compound	symmetry	system	theory	work function [eV]
Cu5SeS4	P-3m1	(10-10) surface	ML-r2SCAN+rVV10	5.6